Surrogate-model predictions

Q: What does ML-r²SCAN+rVV10 give for the cubic PdCu3 (110)/cubic TiC (100) interface?
A: The interfacial work of separation is 2.46 J/m2.

Q: What does ML-r²SCAN+rVV10 give for the fcc Al (110)/tetragonal Cu2ZnSnSe4 (001) interface (remark: this method failed a lab check: work of separation)?
A: The interfacial work of separation is 1.43 J/m2.

Task: estimate the ML-r²SCAN+rVV10 result for Pm-3m YZn(100) on Pmmn Ag3Sn(100).
Answer: interfacial work of separation 2.29 J/m2

Q: What does ML-r²SCAN+rVV10 give for the cubic SrTl (100)/layered antiperovskite Na4OI2 (001) interface (remark: this method failed a lab check: work of separation)?
A: The interfacial work of separation is 0.25 J/m2.

Task: estimate the ML-r²SCAN+rVV10 result for Pbcn V2C(110) on Fm-3m Rb2PbCl6(110) (remark: this method failed a lab check: work of separation).
Answer: interfacial work of separation 2.29 J/m2

Q: What does ML-r²SCAN+rVV10 give for the hexagonal NbN (10-10)/rhombohedral TlBiTe2 (10-14) interface (remark: this method failed a lab check: work of separation)?
A: The interfacial work of separation is 0.5 J/m2.

Task: estimate the ML-r²SCAN+rVV10 result for the cubic YZn (110)/orthorhombic NaAlF4 (010) interface (remark: this method failed a lab check: work of separation).
Answer: interfacial work of separation 0.7 J/m2

Task: estimate the ML-r²SCAN+rVV10 result for the cubic NbRuSb (100)/cuprite Cu2O (110) interface.
Answer: interfacial work of separation 2.3 J/m2

Q: What does ML-r²SCAN+rVV10 give for the orthorhombic Cu3Sn (100)/hexagonal Pd2Si (0001) interface?
A: The interfacial work of separation is 2.6 J/m2.

Task: estimate the ML-r²SCAN+rVV10 result for Fm-3m YSb(100) on P42/mnm MnF2(100) (remark: this method failed a lab check: work of separation).
Answer: interfacial work of separation 0.97 J/m2

Task: estimate the ML-r²SCAN+rVV10 result for the chalcopyrite AgAlTe2 (110)/trigonal MgI2 (0001) interface.
Answer: interfacial work of separation 0.16 J/m2

Q: What does ML-r²SCAN+rVV10 give for the tetragonal Ta2Ni (110)/palmierite-type Sr3V2O8 (0001) interface (remark: this method failed a lab check: work of separation)?
A: The interfacial work of separation is 1.62 J/m2.

Q: What does ML-r²SCAN+rVV10 give for Al (111) in contact with ReB2 (10−10) (rhenium diboride structure) (remark: this method has passed no lab check, and failed one on pairs that react)?
A: The interfacial work of separation is 3.5 J/m2.

Q: What does ML-r²SCAN+rVV10 give for the cubic SrTl (111)/hexagonal Zr3Al3C5 (0001) interface?
A: The interfacial work of separation is 1.69 J/m2.

Task: estimate the ML-r²SCAN+rVV10 result for P6/mmm ThNi2(10-11) on Cmcm Hf3AlN(021).
Answer: interfacial work of separation 3.47 J/m2

Task: estimate the ML-r²SCAN+rVV10 result for the rock-salt HgPo (100)/rock-salt InTe (111) interface.
Answer: interfacial work of separation 0.9 J/m2

Task: estimate the ML-r²SCAN+rVV10 result for the MAX-phase Ti2AlN (0001)/orthorhombic ScAlO3 (100) interface (remark: this method failed a lab check: work of separation).
Answer: interfacial work of separation 2.79 J/m2

Task: estimate the ML-r²SCAN+rVV10 result for the CsCl-type PrHg (110)/fcc Au (111) interface.
Answer: interfacial work of separation 2.42 J/m2

Q: What does ML-r²SCAN+rVV10 give for P4/mbm Hf3Ge2(111) on P4/mmm MnPt(110)?
A: The interfacial work of separation is 3.56 J/m2.

Task: estimate the ML-r²SCAN+rVV10 result for Pnma CaTiO3(010) on R-3c LaAlO3(01-12).
Answer: interfacial work of separation 2.22 J/m2

Task: estimate the ML-r²SCAN+rVV10 result for the L12 HfIr3 (111)/cubic KBr (100) interface (remark: this method failed a lab check: work of separation).
Answer: interfacial work of separation 0.63 J/m2

Q: What does ML-r²SCAN+rVV10 give for the orthorhombic Zr3AlN (010)/antifluorite K2S (111) interface (remark: this method failed a lab check: work of separation)?
A: The interfacial work of separation is 0.83 J/m2.

Q: What does ML-r²SCAN+rVV10 give for the rhombohedral InSe (0001)/rhombohedral Ba3Nb2O8 (0001) interface?
A: The interfacial work of separation is 0.24 J/m2.

Task: estimate the ML-r²SCAN+rVV10 result for the rhombohedral PdCoO2 (01-15)/chalcopyrite CuAlTe2 (110) interface (remark: this method failed a lab check: work of separation).
Answer: interfacial work of separation 1.65 J/m2